P63/mmc Ti(0001) on I-42m Ag2BaGeS4(100) by ML-r2SCAN+rVV10 (remark: this method failed a lab check) → work of separation 2.84 J/m²
cubic CaSe(100)/WC-type ZrTe(10-10) stack by ML-r2SCAN+rVV10 (remark: this method failed a lab check) → work of separation 0.36 J/m²
cubic LaPt2(110)/hexagonal Tc(0001) stack by ML-r2SCAN+rVV10 (remark: this method failed a lab check) → work of separation 3.42 J/m²
cubic LiBr(110)/tetragonal InGaSb2(100) [zincblende (110)] stack, coincidence cell 4 by ML-r2SCAN+rVV10 (remark: this method failed a lab check) → work of separation 0.33 J/m²